Estimated by a model fitted to DFT

At the ML-predicted r2SCAN meta-GGA level, interstitial Pd diffusion in zinc-blende BAs (charge state +1) shows a migration barrier of 1.02 eV. At the ML-predicted r2SCAN meta-GGA level, Se-vacancy-assisted migration of Se-site F in zinc-blende ZnSe (charge state +3) shows a migration barrier of 1.46 eV. According to ML-r2SCAN meta-GGA, interstitial Ag diffusion in monoclinic ZrO₂ (charge state 0) has a migration barrier of 2.07 eV. At the surrogate r2SCAN meta-GGA level, interstitial P diffusion in wurtzite BeO (charge state +1) shows a migration barrier of 1.61 eV. According to ML-predicted r2SCAN meta-GGA, Zn-vacancy-assisted migration of Zn-site In in wurtzite ZnO (charge state -1) has a migration barrier of 1.2 eV. At the surrogate r2SCAN meta-GGA level, interstitial Fe diffusion in rutile TiO₂ (charge state +3) shows a migration barrier of 0.78 eV. At the ML-estimated r2SCAN meta-GGA level, interstitial Ti diffusion in zinc-blende InP (charge state 0) shows a migration barrier of 1.13 eV. At the surrogate r2SCAN meta-GGA level, interstitial N diffusion in rhombohedral LaAlO₃ (charge state +1) shows a migration barrier of 1.84 eV. According to estimated r2SCAN meta-GGA, interstitial Ni diffusion in diamond-cubic Ge (charge state +2) has a migration barrier of 0.48 eV. At the estimated HSE06 hybrid DFT level, interstitial Ta diffusion in garnet Y₃Al₅O₁₂ (charge state +2) shows a migration barrier of 1.18 eV. According to ML-predicted HSE06 hybrid DFT, Y-vacancy-assisted migration of Y-site W in bixbyite Y₂O₃ (charge state -2) has a migration barrier of 3.26 eV. According to surrogate r2SCAN meta-GGA, P migration by the interstitial mechanism in In2O3 (space group Ia-3) (bixbyite, charge +3) has a migration barrier of 1.57 eV. At the ML-predicted HSE06 hybrid DFT level, interstitial Cr diffusion in hexagonal BN (charge state +3) shows a migration barrier of 0.88 eV. At the surrogate r2SCAN meta-GGA level, Nb-vacancy-assisted migration of Nb-site Li in bcc Nb shows a migration barrier of 0.9 eV. According to ML-r2SCAN meta-GGA, Lu migration by the interstitial mechanism in Si2N2O (space group Cmc21) (orthorhombic, charge +3) has a migration barrier of 1.42 eV. According to ML-estimated r2SCAN meta-GGA, interstitial vanadium diffusion in zircon-type ZrSiO₄ (charge state +2) has a migration barrier of 0.55 eV. According to estimated HSE06 hybrid DFT, interstitial Nb diffusion in rock-salt MgO (charge state +3) has a migration barrier of 2.02 eV. According to surrogate r2SCAN meta-GGA, interstitial Au diffusion in rhombohedral LiTaO₃ (charge state -1) has a migration barrier of 1.09 eV. According to surrogate r2SCAN meta-GGA, Mn migration by the interstitial mechanism in Al2O3 (space group C2/m) (θ-phase, charge +1) has a migration barrier of 0.38 eV. According to ML-HSE06 hybrid DFT, interstitial Sr diffusion in polar orthorhombic HfO₂ (charge state +2) has a migration barrier of 2.05 eV. At the ML-HSE06 hybrid DFT level, interstitial Br diffusion in hexagonal La₂O₃ (charge state +1) shows a migration barrier of 1.16 eV. According to ML-HSE06 hybrid DFT, C-vacancy-assisted migration of C-site Lu in diamond-cubic C (charge state +1) has a migration barrier of 10.51 eV. At the surrogate r2SCAN meta-GGA level, Si-vacancy-assisted migration of Si-site Y in 4H-SiC (charge state +1) shows a migration barrier of 5.68 eV. At the ML-estimated HSE06 hybrid DFT level, interstitial N diffusion in diamond-cubic Si (charge state 0) shows a migration barrier of 1.18 eV. At the ML-r2SCAN meta-GGA level, interstitial W diffusion in zinc-blende ZnS (charge state +1) shows a migration barrier of 1.08 eV. At the ML-predicted HSE06 hybrid DFT level, O migration by the vacancy mechanism in GaN (space group P63mc) (wurtzite, on N's site, paired with a vacancy of N, charge +4) shows a migration barrier of 2.58 eV. At the estimated r2SCAN meta-GGA level, Ru migration by the interstitial mechanism in InGaAs2 (space group P-4m2) (ordered zinc-blende, charge +3) shows a migration barrier of 1.04 eV. According to ML-predicted r2SCAN meta-GGA, interstitial O diffusion in zinc-blende GaP (charge state -2) has a migration barrier of 1.82 eV. According to ML-r2SCAN meta-GGA, interstitial N diffusion in zircon-type HfSiO₄ (charge state -1) has a migration barrier of 1.27 eV. At the ML-predicted r2SCAN meta-GGA level, interstitial Mn diffusion in α-quartz GeO₂ (charge state +3) shows a migration barrier of 0.38 eV. According to estimated r2SCAN meta-GGA, interstitial vanadium diffusion in β-Si₃N₄ (charge state +1) has a migration barrier of 0.61 eV. At the ML-estimated r2SCAN meta-GGA level, interstitial Sb diffusion in cuprite Cu₂O (charge state +3) shows a migration barrier of 0.84 eV.